Estimates, from a fitted model

Each compound, then its ML-estimated rigidity [GPa]
NbTiMn, 58
Zn<sub>9</sub>Al<sub>2</sub>Zr<sub>8</sub>H<sub>8</sub>O<sub>32</sub>, 56
NaBaCl<sub>3</sub>, 13
Mo<sub>2</sub>Nb, 74
Y<sub>0.4</sub>Ca<sub>0.6</sub>Al<sub>8</sub>Fe<sub>4</sub>, 74
Ir<sub>2</sub>Fe<sub>2</sub>Zn<sub>3</sub>F<sub>18</sub>, 27
Cu3CoNa2F10, 24
Mg<sub>2</sub>AlMn<sub>2</sub>, 42
Cu(BrO3)2, 15
Cd2Si, 33
Fe<sub>2.15</sub>Co<sub>1.85</sub> [Im-3m], 90
DyH2NO5 [P21], 23
Ag<sub>4</sub>Ni, 35
GdPRu2C, 90
PtCO, 52
Ir<sub>3</sub>Sn<sub>4</sub>, 59